Machine-learning estimates, not calculations

Compound & Symmetry & Case & Theory & Result \\
\hline
monoclinic HfO2 & P21/c & complex of Nb substituting for Hf and Ti replacing a Hf atom & estimated HSE06 & binding energy (positive if they attract) (Fermi level at the host's own trapped hole's level) -0.1 eV \\
α-Al2O3 & R-3c & W_Al-Cu_i complex & ML-predicted HSE06 & binding energy (positive if they attract) (W_Al(+2) + Cu_i(+1) → W_Al–Cu_i(+3)) -0.38 eV \\